# Machine-learning estimates for known or invented materials (not simulated directly)

- W25Co6Se69 glass: ML-r2SCAN+rVV10 (remark: a learned potential made the glass) Young's modulus 34.8 GPa
- amorphous Ge38P10Se38Te14: ML-r2SCAN+rVV10 (remark: a learned potential made the glass) Young's modulus 25.5 GPa
- amorphous Si40Ni38Hf22 oxynitride with 27% N: ML-r2SCAN+rVV10 (remark: a learned potential made the glass) Young's modulus 119 GPa
- Ge16Te39S27Ag18 glass: ML-r2SCAN+rVV10 (remark: a learned potential made the glass) Young's modulus 28.4 GPa